Estimates, from a fitted model

Columns: ML-estimated volume modulus [gigapascals]; ML-estimated volume per atom [Å^3]
Zn0.96Be0.04Te (No. 216) is 52 27.8
Ge3Sb7 is 42.6 27.4
KNa7(CoO3)2 is 49.8 15.57
LiCu2 is 77 13.08
Ba1.77Eu0.23Si5N8 (No. 31) is 152 12.63
Ga2PtTm is 119 17.98
Cs2Yb2ZnS5 is 37.9 26.9
YSbPt5 is 182 17.40
CoGeTe3 is 35.8 26.0
Ca0.1Ba2.9MoNbO8.5 is 73 15.00
Ga2Au2C is 110 16.16
IS is 9.1 34.6
Rb6BaS4 is 21.0 36.3
Sr2VGaO2.62F3.38 is 101 13.23
Cu2MnGeO4 is 109 12.25
LiDySe2 is 43.6 23.3
NaInH8N4 is 25.2 10.34
Tb2AlC is 82 21.1
Ni4Sn8.55Sb3.45 is 82 21.7
CeGdO3 is 137 15.15
Al1.1Pt2.9 is 245 14.57
NdZn3Pt2 is 122 17.76
Sr(HSe)2 is 20.1 22.4
K2Mg(GeO3)2 (No. 166) is 70 14.23
IrBi3 is 80 27.7
Gd2CrO6 (No. 15) is 122 13.00
MnCaRu2 (Fm-3m) is 120 16.90
MnP4S8 (P63/mmc) is 24.8 21.8
ordered DyAs0.25P0.75 is 92 23.1
silicon dicarbide is 240 9.37
NbTa0.0964C0.8676 is 264 12.13
Cu3Cr2(SiO4)3 is 149 9.97